Surrogate-model predictions

| Formula | Functional | Remark | Work of separation [J/m²] |
|---|---|---|---|
| FeAs2 (101) with a CuAu (101) overlayer | ML-estimated r²SCAN+rVV10 | this method failed a lab check: work of separation | 2.09 |
| V2AlC (0001) with a VB2 (10-11) overlayer | ML-estimated r²SCAN+rVV10 | - | 5.21 |
| Cmcm ZrSi(111) on Pnma MoO3(100) | ML-estimated r²SCAN+rVV10 | this method failed a lab check: work of separation | 2.12 |
| Sc2C (01-11) with a Hf5Si3 (10-10) overlayer | ML-estimated r²SCAN+rVV10 | - | 3.06 |
| P-4m2 AlGaAs2(001) [zincblende (100)] on Pnma Sb2Se3(100) | ML-estimated r²SCAN+rVV10 | - | 0.41 |
| Be (0001) with a NbTe4 (110) overlayer | ML-estimated r²SCAN+rVV10 | - | 0.53 |
| Fm-3m HgF2(110) on R3m MoS2(0001) | ML-estimated r²SCAN+rVV10 | - | 0.36 |
| P4/mmm CoPt(101) on P6/mmm ZrB2(0001) | ML-estimated r²SCAN+rVV10 | - | 4.94 |
| hexagonal Co (10-10) with a TaN (11-20) (P-6m2) overlayer | ML-estimated r²SCAN+rVV10 | - | 3.75 |
| Co2Si (001) with a Pt3Ge2 (100) overlayer | ML-estimated r²SCAN+rVV10 | - | 3.57 |
| TiIr3 (110) with an IrSi (010) overlayer | ML-estimated r²SCAN+rVV10 | - | 4.44 |
| HoMg (100) with a HoTl (110) overlayer | ML-estimated r²SCAN+rVV10 | - | 1.99 |